Rough figures, taken from calculations and perturbed at random

[approximate DFT-HSE06] o-HfO2 (Pca2_1), complex formed by a Si-for-Hf substitution and a Si-for-Hf substitution (Si_Hf–Si_Hf): pairing energy (> 0 is attractive) for (Si_Hf-Si_Hf)^• from Si_Hf^× + Si_Hf^• = 1.21 eV
[approximate DFT-r2SCAN] bixbyite In2O3, diffusion of In-site Mg via In vacancies, q = -4 (remark: The guest and the vacancy have formal charges of one sign, so they may repel, and be kept together only by the definition): migration barrier in all three dimensions = 2.15 eV